We used a machine-learned model to estimate what the named method would give for every value below; these are not calculations or measurements. Some random noise has been added.

For the Mo interstitial at the Si(110) face beneath a layer of NiSi2 (fluorite type) (remark: an idealized interface), the ML-predicted r²SCAN dopant segregation energy (best interface site relative to the semiconductor interior, negative if the interface is preferred) is -2.5 eV.
ML-predicted r²SCAN predicts the segregation energy (dopant energy at the best interface site minus that inside the semiconductor) for Al substituting for Si where PdSn3 meets Si(001) (remark: an idealized interface) to be -1.2 eV.
ML-predicted r²SCAN predicts the interfacial dopant segregation energy for the Cr3Ga (relaxed from COD 1524415)/Si(110) interface with Al on the Si sublattice (remark: an idealized interface) to be -1.4 eV.
If you need the segregation energy per atom (most stable interface position minus a position inside the semiconductor) for an interstitial Mo atom at the interface of Zn on Si(001) (remark: an idealized interface), ML-predicted r²SCAN gives -1.02 eV.
System: Sn on the Ge sublattice at the buried interface of NiSi (MnP type)-covered Ge(110) (remark: an idealized interface); functional: ML-predicted r²SCAN; best-site segregation energy: -0.3 eV.
In the ML-predicted r²SCAN description of substitutional B on the Si site at the interface that Si(001) forms with BaGe (relaxed from COD 2311050) (remark: an idealized interface), the dopant segregation energy is -0.6 eV.
The ML-predicted r²SCAN data give the interface segregation energy (referenced to the dopant inside the semiconductor, negative if the best interface site attracts it) for an interstitial O atom at the interface of Si(001) with an overlayer of Ti2Pd3 (remark: an idealized interface) as -0.7 eV.
At the ML-predicted r²SCAN level, the interface segregation energy for an extra O atom between lattice sites at the interface of SiGe(110) with an overlayer of Sb (arsenic type) (remark: an idealized interface) is -0.95 eV.
What does ML-predicted r²SCAN give for the interface segregation energy of the Ag_i defect at an interface site in the Gd/SiGe(110) stack (remark: an idealized interface)? -5.1 eV.
